Output of a DFT surrogate for possibly hypothetical materials.

Crystal & Space group & Functional & Absorption coefficient at 589 nm from direct transitions [per μm] \\
\hline
Na$_{3}$Li$_{6}$SbP$_{2}$ & No. 71 & ML-r²SCAN+rVV10 shifted to the HSE06 gap & 0.7 \\
Ca$_{6}$ZrSe$_{8}$ & No. 225 & ML-r²SCAN+rVV10 shifted to the HSE06 gap & 0.0 \\
Se$_{12}$H$_{9}$F$_{6}$N$_{4}$P & No. 4 & ML-r²SCAN+rVV10 shifted to the HSE06 gap & 0.0 \\
BaAlSiH & No. 156 & ML-r²SCAN shifted to the HSE06 gap & 18.5 \\
Sr$_{2}$MgMoN$_{4}$ & No. 59 & ML-r²SCAN shifted to the HSE06 gap & 0.0 \\
Na$_{3}$MoF$_{6}$ & No. 14 & ML-r²SCAN+U shifted to the HSE06 gap & 0.0 \\
Ni$_{2}$ZrO$_{4}$ & No. 14 & ML-r²SCAN+U shifted to the HSE06 gap & 0.0 \\
lithium erbium tetraphosphate & No. 14 & ML-r²SCAN shifted to the HSE06 gap & 0.0 \\
Rb$_{2}$TaO$_{4}$ & No. 62 & ML-r²SCAN shifted to the HSE06 gap & 0.0 \\
Ag$_{5}$TaO$_{5}$ & No. 12 & ML-r²SCAN shifted to the HSE06 gap & 4.6 \\
TaAs$_{2}$O$_{7}$ & No. 4 & ML-r²SCAN shifted to the HSE06 gap & 0.0 \\
SrNb$_{2}$O$_{3}$(PO$_{4}$)$_{2}$ & No. 8 & ML-r²SCAN shifted to the HSE06 gap & 0.0 \\
Li$_{8}$LaSc$_{3}$In$_{4}$O$_{16}$ & No. 164 & ML-r²SCAN shifted to the HSE06 gap & 0.0 \\
Cs2Be4TlSbF16 & Cmcm & ML-r²SCAN shifted to the HSE06 gap with spin–orbit coupling & 0.0 \\
C17H11NdO11 & P-1 & ML-r²SCAN+rVV10 shifted to the HSE06 gap & 0.0 \\
Cs$_{2}$ReF$_{5}$I & No. 107 & ML-r²SCAN+rVV10 shifted to the HSE06 gap & 0.0 \\
MgCdSe$_{2}$ & No. 122 & ML-r²SCAN shifted to the HSE06 gap & 0.0 \\
AgBiUSe$_{3}$ & No. 63 & ML-r²SCAN+rVV10 shifted to the HSE06 gap & 7.0 \\
Be$_{3}$GeSb$_{2}$Se$_{9}$O & No. 9 & ML-r²SCAN shifted to the HSE06 gap & 2.2 \\
CsLa$_{2}$AgSe$_{4}$ & No. 63 & ML-r²SCAN+rVV10 shifted to the HSE06 gap & 0.0 \\
TeO$_{2}$Br$_{2}$ & No. 12 & ML-r²SCAN+rVV10 shifted to the HSE06 gap & 0.0 \\
SrCaSe2 & P4/mmm & ML-r²SCAN shifted to the HSE06 gap with spin–orbit coupling & 0.0 \\
Sc$_{2}$BeS$_{4}$ & No. 12 & ML-r²SCAN+rVV10 shifted to the HSE06 gap & 0.0 \\
SrMgBiF & No. 129 & ML-r²SCAN+rVV10 shifted to the HSE06 gap & 0.5 \\
Ba$_{2}$GeSe$_{5}$ & No. 14 & ML-r²SCAN+rVV10 shifted to the HSE06 gap & 0.0 \\
Cs$_{3}$BaY$_{3}$Be$_{3}$Se$_{12}$ & No. 1 & ML-r²SCAN+rVV10 shifted to the HSE06 gap & 0.1 \\
Pb13H13NOS & P21 & ML-r²SCAN+rVV10 shifted to the HSE06 gap & 4.4 \\
Cu$_{6}$GeP$_{2}$O$_{12}$ & No. 146 & ML-r²SCAN shifted to the HSE06 gap & 8.3 \\
C15H18ClF2PO & C2 & ML-r²SCAN+rVV10 shifted to the HSE06 gap & 0.0 \\
K3GdGe2O7 & P21 & ML-r²SCAN shifted to the HSE06 gap & 0.0 \\
CaMg$_{3}$V$_{4}$F$_{28}$ & No. 2 & ML-r²SCAN shifted to the HSE06 gap & 0.0 \\
MnCoV$_{4}$O$_{12}$ & No. 11 & ML-r²SCAN+U shifted to the HSE06 gap & 0.0 \\